Surrogate-model predictions

{"compound": "alpha-quartz SiO2", "space_group": "P3221", "system": "P on Si's site next to Y on Si's site", "method": "estimated HSE06", "remark": "shallow levels aren't counted", "transition level above valence band (+2/+1) [eV]": 0.13}
{"compound": "m-HfO₂", "system": "Si-Na pair (Si_O–Na_Hf)", "method": "ML-predicted HSE06", "binding energy (positive if they attract) (Na_Hf(-3) + Si_O(-2) → Na_Hf–Si_O(-5)) [eV]": -1.15}
{"compound": "θ-Al2O3", "space_group": "C2/m", "system": "O on Al's site next to interstitial C", "method": "surrogate HSE06", "binding energy (positive if they attract) (O_Al(0) + C_i(+1) → O_Al–C_i(+1)) [eV]": 3.6}
{"compound": "cubic CdTe", "system": "Be-Hf pair (Beᵢ–Hf_Cd)", "method": "ML-estimated HSE06", "binding energy (positive if they attract) (between neutral defects) [eV]": 0.42}
{"compound": "4H-SiC", "space_group": "#186", "system": "Te-Mg pair (Te_C–Mg_Si)", "method": "estimated HSE06", "binding energy (positive if they attract) (Fermi level at the valence band's top) [eV]": 1.3}
{"compound": "monoclinic Ga₂O₃", "system": "Li-K pair (Liᵢ–K_Ga)", "method": "ML-predicted HSE06", "binding energy (positive if they attract) (between neutral defects) [eV]": 3.67}
{"compound": "wurtzite ZnO", "system": "Li-As pair (Liᵢ–As_Zn)", "method": "ML-HSE06", "binding energy (positive if they attract) (Fermi level at the valence band's top) [eV]": -1.4}
{"compound": "zinc-blende AlAs", "space_group": "F-43m", "system": "Ti on Al's site next to a vacancy of As", "method": "ML-estimated HSE06", "remark": "shallow levels aren't counted", "transition level above valence band (0/-1) [eV]": 1.49}
{"compound": "diamond cubic Si", "system": "Se-Cl pair (Se_Si–Cl_Si)", "method": "ML-predicted HSE06", "binding energy (positive if they attract) (Cl_Si(+1) + Se_Si(0) → Cl_Si–Se_Si(+1)) [eV]": 2.46}
{"compound": "α-quartz GeO₂", "space_group": "#152", "system": "Ta-Cd pair (Ta_Ge–Cd_Ge)", "method": "ML-HSE06", "remark": "shallow levels aren't counted", "transition level above valence band (+1/0) [eV]": 1.34}
{"compound": "alpha-GaN", "system": "W-Sc pair (W_Ga–Sc_Ga)", "method": "estimated HSE06", "binding energy (positive if they attract) (Sc_Ga(0) + W_Ga(0) → Sc_Ga–W_Ga(0)) [eV]": 0.19}
{"compound": "c-BN", "system": "Co-Re pair (Coᵢ–Re_B)", "method": "ML-HSE06", "binding energy (positive if they attract) (Re_B(-1) + Co_i(-1) → Re_B–Co_i(-2)) [eV]": 1.98}
{"compound": "monoclinic ZrO2", "space_group": "P21/c", "system": "Al on Zr's site next to interstitial Cl", "method": "ML-predicted HSE06", "remark": "shallow levels aren't counted", "transition level above valence band (-1/-2) [eV]": 3.97}
{"compound": "zinc-blende GaAs", "space_group": "F-43m", "system": "Hf on Ga's site next to Zn on Ga's site", "method": "ML-estimated HSE06", "binding energy (positive if they attract) (Hf_Ga(+1) + Zn_Ga(-1) → Hf_Ga–Zn_Ga(0)) [eV]": 0.32}
{"compound": "InGaZnO4", "space_group": "P2/m", "system": "Sc on Ga's site next to interstitial Fe, an ordered alloy", "method": "ML-estimated HSE06", "binding energy (positive if they attract) (Fermi level at mid-gap) [eV]": 0.19}